# Properties predicted by machine learning for possibly hypothetical materials

| Crystal | Functional | Remark | Electron barrier height [eV] |
|---|---|---|---|
| Dy₂O₂Te (103) contacted by Ag₂F (01-11) | ML-r2SCAN+rVV10 with HSE06 band edges | this method failed a lab check; 4f levels left out | 1.3 |